Estimates, from a fitted model

Columns: ML-estimated band gap E_g [eV]; ML-estimated melting point [kelvin]; ML-estimated shear modulus [GPa]; ML-estimated dielectric constant
KCaF3 = 10.86 1409 28 7.1
LaAsO1.2Se2.8 = 1.76 1068 18 13.1
InTe0.97S0.03 = 0.38 944 16 29.0
BaAg2Ge0.75Si0.25Se4 = 1.62 1139 16 12.3
DyB(SbO4)2 = 3.51 1619 60 11.1
Os0.4Ir0.6S2 = 0.88 1529 61 15.7
CsYbSrS3 = 2.85 1712 22 10.9
Tl0.92In0.8Sn0.08Se2 = 1.69 928 13 26.5
Mg3Te2P2Se4 = 1.80 1012 16 11.5
Ge0.9Si0.1PdS3 = 2.11 1007 13 8.5
KInTe0.3Mo1.7O8 = 3.71 1231 17 7.4
Nd2NbFeO7 = 2.14 2013 73 29.2
LaMg2H6.4F0.6Pd = 1.75 1071 38 14.8
Ga1.75Fe0.25O3 = 3.50 1767 79 13.8
Eu0.73Sr0.27Se = 2.20 1962 29 11.6
Cs2AgSbO3 = 2.85 888 10 8.4
Fm-3m GdSbO4 = 4.13 2117 66 14.1
BaSr2Ge3As4 = 0.78 1358 28 19.7
LiTi2BiO6 = 3.31 1424 56 78
AgCeSe3 = 0.95 1248 20 18.9
Na2MgSnTe2O8 = 4.01 1145 31 10.5
Nb4Se12I = 0.74 1229 19 13.9
LiCrSnSe4 = 0.82 1065 23 17.4
GaAgSnS4 = 2.35 1053 18 9.4
Ge0.3Te0.2Pb0.8Se0.7 = 0.49 920 16 83
CsRbCl2 = 8.11 895 8 6.0
Gd0.38Yb1.62SeO2 = 2.19 1926 47 15.9
Bi24SiS39 = 1.31 1003 18 82
YbTbSe3 = 1.36 1726 30 18.2
LiCd3InS5 = 2.80 1382 17 8.5
Sr3Pd2O7 = 1.27 1641 55 13.3
RbSmSnSe4 = 1.89 1182 12 11.3